Within ML-r²SCAN+rVV10 with HSE06 band edges, ZnAl2O4(111) on a PtS(110) substrate is found to have a valence band offset (film relative to the substrate) of -1.83 eV. Within ML-r²SCAN+rVV10 with HSE06 band edges, BaZnOS(011) on a SrTiO3(100) substrate is found to have a valence band offset (film relative to the substrate) of 1.34 eV. Pnma CaTiO3(010) on P-4m2 InGaSb2(100) [zincblende (110)] was studied in ML-r²SCAN+rVV10 with HSE06 band edges, where its valence band offset (film relative to the substrate) equals -3.34 eV. Sr2Si(100) on an AgGaSe2(101) substrate was studied in ML-r²SCAN+rVV10 with HSE06 band edges, where its valence band offset (film relative to the substrate) equals 1.00 eV. CsBr(110) on a ZrS3(001) substrate was studied in ML-r²SCAN+rVV10 with HSE06 band edges, where its valence band offset (film relative to the substrate) equals 0.38 eV. GaP(110) on an InP(110) substrate was studied in ML-r²SCAN+rVV10 with HSE06 band edges, where its valence band offset (film relative to the substrate) equals 0.04 eV. Within ML-r²SCAN+rVV10 with HSE06 band edges, RbO(011) on a Si(100) substrate, fit 4 is found to have a valence band offset (film relative to the substrate) of -0.45 eV. Within ML-r²SCAN+rVV10 with HSE06 band edges, RbAu(110) on a CaCl2(110) substrate is found to have a valence band offset (film relative to the substrate) of 4.21 eV. Within ML-r²SCAN+rVV10 with HSE06 band edges, Cu2ZnSiS4(010) on a LaCuOSe(101) substrate is found to have a valence band offset (film relative to the substrate) of -0.87 eV. Ba2TiSi2O8(100) on an AlGa3N4(010) [wurtzite (11-20)] substrate was studied in ML-r²SCAN+rVV10 with HSE06 band edges, where its valence band offset (film relative to the substrate) equals -2.26 eV. Ia-3 Dy2O3(110) on P63/mmc MoS2(0001), fit 2 was studied in ML-r²SCAN+rVV10 with HSE06 band edges (remark: 4f levels left out), where its valence band offset (film relative to the substrate) equals -0.53 eV. Within ML-r²SCAN+rVV10 with HSE06 band edges, Cmcm BaPdS2(010) on Cmc21 Al4CO4(010) is found to have a valence band offset (film relative to the substrate) of 2.42 eV.